Estimated by a model fitted to DFT

P4/nmm TmOI(001) on P-4m2 AlGaAs2(100) [zincblende (110)] was studied in estimated r2SCAN+rVV10, where its work of interfacial separation equals 0.3 J m-2.